Machine-learning estimates, not calculations

* PbFCl-type CaHBr (001) grown on rhombohedral NaLuS2 (10-14): ML-predicted r2SCAN+rVV10 interfacial work of separation 0.49 J m⁻²
* hexagonal Pt2Si3 (0001) grown on rhombohedral Ba2NF (0001): ML-predicted r2SCAN+rVV10 (remark: this method failed a lab check: work of separation) interfacial work of separation 1.14 J m⁻²